Neural-network predictions for known or invented materials (not calculations).

| Formula | Space group | System | Theory | Close anti-site pair energy [eV] |
|---|---|---|---|---|
| AlLiMgSe3 | No. 8 | one magnesium and one selenium atom with their lattice sites swapped, charge: 0 | ML-r2SCAN | 6.14 |
| Be6BPO4N4 | P-42m | Be and B on each other's sites, charge: 0 | ML-r2SCAN | 0.27 |
| BiLa3NiS7 | No. 173 | one bismuth and one nickel atom with their lattice sites swapped, charge: 0 | ML-r2SCAN | 1.50 |
| rocksaline MgMoN2 | - | one magnesium and one molybdenum atom with their lattice sites swapped, charge: 0 | ML-r2SCAN | 5.61 |
| C16H11BrO2 | No. 2 | one carbon and one bromine atom with their lattice sites swapped, charge: 0 | ML-r2SCAN | 3.11 |
| Br2Cl4OsRb2 | No. 66 | one chlorine and one osmium atom with their lattice sites swapped, charge: 0 | ML-r2SCAN+rVV10 | 3.63 |
| Cu2Ni6RuZr2 | No. 107 | one copper and one zirconium atom with their lattice sites swapped, charge: 0 | ML-r2SCAN | 0.95 |
| Co2ScSi2 | No. 107 | one cobalt and one silicon atom with their lattice sites swapped, charge: 0 | ML-r2SCAN | 2.49 |
| MnAsS | Pmn21 | Mn and S on each other's sites, charge: 0 | ML-r2SCAN | 3.13 |
| BaMgOS | P4/nmm | Mg and Ba on each other's sites, charge: 0 | ML-r2SCAN | 2.99 |
| Co5Mo4Zn | No. 123 | one zinc and one cobalt atom with their lattice sites swapped, charge: 0 | ML-r2SCAN | 0.01 |
| TiNb2Si2 | P4/mbm | Ti and Nb on each other's sites, charge: 0 | ML-r2SCAN | 0.31 |